Estimated by a model fitted to DFT

4H-SiC (space group P63mc), As substituting for C next to substitutional Ge on the C sublattice by ML-HSE06 → energy gain upon As_C(+1) + Ge_C(+1) → As_C–Ge_C(+2) -0.32 eV
zinc-blende GaAs, 1NN complex of the N interstitial with substitutional O on the As site by ML-estimated HSE06 → binding energy of the +1 complex 1.06 eV